Compound, Theory, Remark, Work of separation [J/m²]
Sn (100) on BaO-ended BaTiO3 (001), ML-r2SCAN+rVV10, this method failed a lab check, 0.49
AgMg (110) on anatase-type TiO2 (101), ML-r2SCAN+rVV10, this method failed a lab check, 1.12
Na (110) on Ta-ended TaB2 (0001), ML-r2SCAN+rVV10, this method failed a lab check, 1.52
Sb(0001) on LaScO3(010) (orthorhombic perovskite structure), ML-r2SCAN+rVV10, this method failed a lab check, 0.79